amorphous Si0.9Y0.1O1.95 on AlGaAs2 by ML-r2SCAN with hybrid band edges (remark: a learned potential made the glass; this method failed a lab check) → conduction-edge offset (Si0.9Y0.1O1.95 minus AlGaAs2) 2.70 eV
Ho2O3/GaN heterojunction by ML-r2SCAN with hybrid band edges (remark: a learned potential made the glass; this method failed a lab check; 4f levels left out) → conduction-edge offset (Ho2O3 minus GaN) 1.23 eV
amorphous Al0.6Ti0.4O1.24N0.31 on InGaAs2 by ML-r2SCAN with hybrid band edges (remark: a learned potential made the glass; this method failed a lab check) → conduction-edge offset (Al0.6Ti0.4O1.24N0.31 minus InGaAs2) 1.79 eV
Al0.6Hf0.4O1.7/4H-SiC heterojunction by ML-r2SCAN with hybrid band edges (remark: a learned potential made the glass; this method failed a lab check) → conduction-edge offset (Al0.6Hf0.4O1.7 minus 4H-SiC) 1.11 eV
amorphous Si0.8Zn0.2O1.8 on InAs by ML-r2SCAN with hybrid band edges (remark: a learned potential made the glass; this method failed a lab check) → conduction-edge offset (Si0.8Zn0.2O1.8 minus InAs) 4.14 eV
Si0.9Sc0.1O1.95/GaN heterojunction by ML-r2SCAN with hybrid band edges (remark: a learned potential made the glass; this method failed a lab check) → conduction-edge offset (Si0.9Sc0.1O1.95 minus GaN) 4.01 eV
Mg0.7Y0.3O1.15/GaN heterojunction by ML-r2SCAN with hybrid band edges (remark: a learned potential made the glass; this method failed a lab check) → conduction-edge offset (Mg0.7Y0.3O1.15 minus GaN) 1.06 eV
Al0.6Be0.4O0.79N0.34/Si heterojunction by ML-r2SCAN with hybrid band edges (remark: a learned potential made the glass; this method failed a lab check) → conduction-edge offset (Al0.6Be0.4O0.79N0.34 minus Si) 1.66 eV
Zn0.6Ti0.4O1.4/1L-MoTe2 heterojunction by ML-r2SCAN with hybrid band edges (remark: a learned potential made the glass; this method failed a lab check) → conduction-edge offset (Zn0.6Ti0.4O1.4 minus MoTe2) 1.03 eV
Zr0.6Si0.4O1.71N0.19/GaN heterojunction by ML-r2SCAN with hybrid band edges (remark: a learned potential made the glass; this method failed a lab check) → conduction-edge offset (Zr0.6Si0.4O1.71N0.19 minus GaN) 1.96 eV
TiZrO4/InGaSb2 heterojunction by ML-r2SCAN with hybrid band edges (remark: a learned potential made the glass; this method failed a lab check) → conduction-edge offset (TiZrO4 minus InGaSb2) 1.77 eV
amorphous Lu0.8Hf0.2O1.6 on 4H-SiC by ML-r2SCAN with hybrid band edges (remark: a learned potential made the glass; this method failed a lab check) → conduction-edge offset (Lu0.8Hf0.2O1.6 minus 4H-SiC) 0.19 eV